All values below are estimates from a machine-learned model of what the named method would give, not calculations or measurements. Some random noise has been added.

Turning to substitutional S next to substitutional Ru in elemental silicon (Si), the surrogate DFT-HSE06 E_b (positive if bound) for neutral pair from neutral constituents amounts to 1.87 eV.
If surrogate DFT-HSE06 is used for Be on Si's site next to interstitial O in diamond cubic Si (Fd-3m), the resulting binding energy (positive if bound) for neutral defects is about 1.2 eV.
With surrogate DFT-HSE06, the trapping energy (energy released when the neutral cluster binds one more neutral interstitial) for interstitial Fe added to the C4V complex in Si-I is 1.1 eV.
Our surrogate DFT-HSE06 estimate of the pair binding energy (energy cost of separating the pair) for neutral defects for Ag on Si's site next to Sb on Si's site in diamond cubic Si (Fd-3m) is 1.7 eV.
